Rough figures, taken from calculations and perturbed at random.

For reference, the approximate DFT-r2SCAN vacancy formation energy for V_Pt-mediated Mg_Pt diffusion in platinum is about 0.41 eV.
For the vacancy formation energy for V_Nb-mediated Cr_Nb diffusion in niobium metal, the approximate DFT-r2SCAN value is about 3.20 eV.
The value we adopt for the approximate DFT-r2SCAN vacancy formation energy of Re migration by the vacancy mechanism in Pt (Fm-3m, fcc, on Pt's site, paired with a vacancy of Pt) is 0.36 eV.
For V_W-mediated Ta_W diffusion in wolfram, the vacancy formation energy expected from approximate DFT-r2SCAN is 3.1 eV.
[approximate DFT-r2SCAN] The vacancy formation energy for V_Ag-mediated Al_Ag diffusion in elemental silver is about 1.2 eV.
For reference, the approximate DFT-r2SCAN vacancy formation energy for V_Ir-mediated Cr_Ir diffusion in iridium is 1.60 eV.
The approximate DFT-r2SCAN vacancy formation energy for V_Ir-mediated Pt_Ir diffusion in iridium is about 1.32 eV.
Evaluating the vacancy formation energy for V_Ni-mediated Re_Ni diffusion in nickel with approximate DFT-r2SCAN gives about 1.3 eV.
Note that the approximate DFT-r2SCAN vacancy formation energy for V_Au-mediated Zn_Au diffusion in gold is about 0.62 eV.
The vacancy formation energy that approximate DFT-r2SCAN assigns to V_Al-mediated Nb_Al diffusion in aluminium is about 0.4 eV.
